Surrogate-model predictions

formula	method	work of separation (WoS) [J/m2]
hcp Lu(10-10) with a bcc Nb(100) overlayer	ML-predicted r2SCAN+rVV10	3.22
hexagonal Zn(0001) with a hexagonal Mo$_{2}$GaC(10-10) overlayer	ML-predicted r2SCAN+rVV10	1.86